A fitted model's guesses for known or invented materials (not calculations):

Cs3Rb3Al2H12 (space group P2_1/c) by ML-DFT (r2SCAN) (remark: without LO-TO splitting) -> highest phonon wavenumber at q = 0 (without LO–TO splitting) 1630 cm⁻¹
LaMgFe15Cu3O28 (space group P-1) by ML-r²SCAN+U (remark: without LO-TO splitting) -> highest phonon wavenumber at q = 0 (without LO–TO splitting) 690 cm⁻¹
Ra2ScO3F (space group I4/mmm) by ML-DFT (r2SCAN) (remark: without LO-TO splitting) -> highest phonon wavenumber at q = 0 (without LO–TO splitting) 514 cm⁻¹
PrP3O9·3H2O (space group P-6) by ML-DFT (r2SCAN) (remark: without LO-TO splitting) -> highest phonon wavenumber at q = 0 (without LO–TO splitting) 3775 cm⁻¹
NaSr2LiH6 (space group R-3) by ML-DFT (r2SCAN) (remark: without LO-TO splitting) -> highest phonon wavenumber at q = 0 (without LO–TO splitting) 1215 cm⁻¹
KTl7U2O10 (space group Cm) by ML-DFT (r2SCAN) (remark: without LO-TO splitting) -> highest phonon wavenumber at q = 0 (without LO–TO splitting) 661 cm⁻¹
KN3 (space group R-3m) by ML-DFT (r2SCAN) (remark: without LO-TO splitting) -> highest phonon wavenumber at q = 0 (without LO–TO splitting) 2158 cm⁻¹
K3TaSbO8 (space group R3) by ML-DFT (r2SCAN) (remark: without LO-TO splitting) -> highest phonon wavenumber at q = 0 (without LO–TO splitting) 891 cm⁻¹
Sn15TiO17 (space group Pmm2) by ML-r²SCAN+rVV10 (remark: without LO-TO splitting) -> highest phonon wavenumber at q = 0 (without LO–TO splitting) 703 cm⁻¹
ScAl9N10 (space group P3m1) by ML-DFT (r2SCAN) (remark: without LO-TO splitting) -> highest phonon wavenumber at q = 0 (without LO–TO splitting) 823 cm⁻¹
GaCrSb3 (space group Pnma) by ML-DFT (r2SCAN) (remark: without LO-TO splitting) -> highest phonon wavenumber at q = 0 (without LO–TO splitting) 246 cm⁻¹
ordered Ge0.5Si0.5As (space group Pm) by ML-r²SCAN+rVV10 (remark: without LO-TO splitting) -> highest phonon wavenumber at q = 0 (without LO–TO splitting) 477 cm⁻¹
LiTlS2 (space group I-42d) by ML-DFT (r2SCAN) (remark: without LO-TO splitting) -> highest phonon wavenumber at q = 0 (without LO–TO splitting) 362 cm⁻¹
In2GeSe (space group P63/mcm) by ML-HSEsol (remark: without LO-TO splitting) -> highest phonon wavenumber at q = 0 (without LO–TO splitting) 233 cm⁻¹
Na2TeGeCl3Br3 (space group R3) by ML-r²SCAN+rVV10 (remark: without LO-TO splitting) -> highest phonon wavenumber at q = 0 (without LO–TO splitting) 266 cm⁻¹
BiV2SbO8 (space group C2) by ML-DFT (r2SCAN) (remark: without LO-TO splitting) -> highest phonon wavenumber at q = 0 (without LO–TO splitting) 944 cm⁻¹